Estimated by a model fitted to DFT

| compound | method | remark | result |
|---|---|---|---|
| PaAs₂ (001) deposited on Ca₄As₂O (001) | estimated r2SCAN+rVV10 | this method failed a lab check: work of separation | work of separation per unit area 0.64 J m-2 |
| TiSi₂ (111) (Fddd) deposited on LaMg (110) | estimated r2SCAN+rVV10 | - | work of separation per unit area 2.46 J m-2 |
| Bi(0001) on W2B(101) (CuAl2 structure) | estimated r2SCAN+rVV10 | this method has passed no lab check, and failed one on pairs that react | interface separation energy 1.88 J m-2 |
| Mo₂GaC (0001) deposited on LaS (100) | estimated r2SCAN+rVV10 | - | work of separation per unit area 2.25 J m-2 |
| hexagonal YSi₂ (10-10) deposited on Sr₃As₄ (110) | estimated r2SCAN+rVV10 | this method failed a lab check: work of separation | work of separation per unit area 1.06 J m-2 |
| CoSi₂ (111) deposited on body-centered cubic W (100) | estimated r2SCAN+rVV10 | - | work of separation per unit area 5.06 J m-2 |
| CuPd(110) on NiSi(210) (MnP structure) | estimated r2SCAN+rVV10 | this method has passed no lab check, and failed one on pairs that react | interface separation energy 3.5 J m-2 |
| PtTe (0001) deposited on Ag₃AsS₄ (010) | estimated r2SCAN+rVV10 | this method failed a lab check: work of separation | work of separation per unit area 0.44 J m-2 |
| CuZn (110)/C54-type TiSi₂ (111) interface | estimated r2SCAN+rVV10 | this method has passed no lab check, and failed one on pairs that react | interface separation energy 2.32 J m-2 |
| CoAl (110)/Pd₂Si (0001) interface | estimated r2SCAN+rVV10 | this method has passed no lab check, and failed one on pairs that react | interface separation energy 3.27 J m-2 |
| P-3m1 HfTe2(0001) on P-3m1 Er2O2Se(0001) | estimated r2SCAN+rVV10 | this method failed a lab check: work of separation | work of separation per unit area 0.44 J m-2 |
| P63/mmc Nb2AlC(0001) on I41/amd Sn(101) | estimated r2SCAN+rVV10 | - | work of separation per unit area 3.38 J m-2 |
| I4/mmm WSi2(001) on P6/mmm YB2(11-20) | estimated r2SCAN+rVV10 | - | work of separation per unit area 3.08 J m-2 |
| Im-3m V(110) on P42/m PdS(101) | estimated r2SCAN+rVV10 | this method failed a lab check: work of separation | work of separation per unit area 3.76 J m-2 |
| NiSi (011) deposited on Cu₂HgSiSe₄ (010) | estimated r2SCAN+rVV10 | this method failed a lab check: work of separation | work of separation per unit area 0.93 J m-2 |
| Pnma Nb2C(100) on P41212 TeO2(101) | estimated r2SCAN+rVV10 | this method failed a lab check: work of separation | work of separation per unit area 3.35 J m-2 |